| Crystal | Functional | Remark | Result |
|---|---|---|---|
| amorphous La0.8Zr0.2O1.6/GaN gate stack | ML-r2SCAN with hybrid band edges | a learned potential made the glass; this method failed a lab check | conduction band offset Ec(La0.8Zr0.2O1.6) − Ec(GaN) 1.75 eV |
| amorphous Sm0.8Si0.2O1.6/GaN gate stack | ML-r2SCAN with hybrid band edges | a learned potential made the glass; this method failed a lab check; 4f levels left out | conduction band offset Ec(Sm0.8Si0.2O1.6) − Ec(GaN) 1.88 eV |
| amorphous ErAlO3/GaN gate stack | ML-r2SCAN with hybrid band edges | a learned potential made the glass; this method failed a lab check; 4f levels left out | conduction band offset Ec(ErAlO3) − Ec(GaN) 1.92 eV |
| amorphous Dy0.6In0.4O1.5/InGaAs2 gate stack | ML-r2SCAN with hybrid band edges | a learned potential made the glass; this method failed a lab check; 4f levels left out | conduction band offset Ec(Dy0.6In0.4O1.5) − Ec(InGaAs2) 1.14 eV |